# Machine-learning estimates for materials that may not exist (not first-principles results)

Sr11Zr2Fe4Se6O34 [Cmmm], at 300 K by ML-r2SCAN+U → isotopically pure lattice thermal conductivity 2.13 W/(m K)
TiMoSb3(112) [P-4c2] by ML-r2SCAN meta-GGA → work function 4.47 eV
Ca4Ta2O9(001) [P21/c] by ML-r2SCAN meta-GGA → surface energy 1.21 J/m²
Li2TiZnPd2(001) [P2/m] by ML-r2SCAN meta-GGA → work function 2.99 eV
V2O2BrCl [Pmm2] by ML-r2SCAN+U and HSE06 → static dielectric constant 8.0
Cr6FeGeN6(110) [P4/mmm] by ML-RPBE → adsorption energy of O by RPBE -0.02 eV
PtSc electrode on SiO2 by ML-r2SCAN meta-GGA (remark: a learned potential made the glass; this method failed a lab check) → effective work function 3.46 eV
Mn3V2O10(10-1) [C2/m] by ML-r2SCAN meta-GGA → ionization potential 6.69 eV